These calculated values have been blurred a little, so none is exact

Task: estimate the approximate hybrid DFT (HSE06) result for the In-Cd pair (In_Ga–Cd_Ga) in hexagonal GaN.
Answer: E_bind (neutral defects, energy released on pairing) -0.04 eV